Surrogate-model predictions

formula & theory & remark & W$_{sep}$ [J m-2] \\
\hline
Pd$_7$Se$_4$ (010)/CdCN$_2$ (01-12) & surrogate r²SCAN+rVV10 & this method failed a lab check: work of separation & 0.99 \\
OsAl$_2$ (001)/cubic ZnS (110) & surrogate r²SCAN+rVV10 & - & 1.19 \\
Pm-3m PaIr3(100) on Fm-3m Pd(111) & surrogate r²SCAN+rVV10 & - & 4.52 \\
LaSn$_3$ (110)/WC (11-20) & surrogate r²SCAN+rVV10 & - & 2.54 \\
rhombohedral CuAlO$_2$ (01-12)/orthorhombic SrZrO$_3$ (001) & surrogate r²SCAN+rVV10 & - & 1.59 \\
I4/mmm MoSi2(001) on P6/mmm TaB2(10-11) & surrogate r²SCAN+rVV10 & - & 2.63 \\
Os(0001) on ZrSiO4(100) (zircon structure) & surrogate r²SCAN+rVV10 & this method failed a lab check: a work of adhesion's change between two substrates & 0.89 \\
BaMoO$_3$ (110)/Pd$_2$B (010) & surrogate r²SCAN+rVV10 & - & 1.24 \\
FePt (101)/AlTaO$_4$ (010) & surrogate r²SCAN+rVV10 & this method failed a lab check: work of separation & 1.2 \\
Ta$_4$N$_5$ (100)/NbB$_2$ (10-11) & surrogate r²SCAN+rVV10 & - & 2.2 \\
ZrAl$_3$ (101)/SrF$_2$ (110) & surrogate r²SCAN+rVV10 & this method failed a lab check: work of separation & 0.58 \\
AgAlS$_2$ (101)/orthorhombic BaTiO$_3$ (010) & surrogate r²SCAN+rVV10 & - & 1.04 \\